# Predictions of a model fitted to DFT for possibly hypothetical materials (not first-principles results)

1. SrAs (P-62m, #189), absolute temperature 300 K: ML-r2SCAN+rVV10 median velocity of the phonons responsible for heat conduction 2.2 km s⁻¹
2. Sr3CaV2N6 (C2/m, #12): ML-DFT-r2SCAN m_h* (DOS) 2.4 m₀